Estimates, from a fitted model

Columns: ML-estimated Debye temperature θ_D [K]; ML-estimated melting point [kelvins]; ML-estimated Young's modulus [GPa]; ML-estimated bulk modulus [gigapascals]
CuTe3.96Ir2S0.04 160, 1200, 67, 83
FeO6ReSr2 400, 1800, 160, 174
SrGaLi 250, 910, 38.3, 28.8
IrO3 430, 1200, 225, 129
CaEuSb 210, 1700, 56, 34.7
Pt0.4Au0.6Te2 180, 1100, 65, 51
SrAsPt3 190, 1600, 129, 121
CrS6V3 410, 1500, 123, 86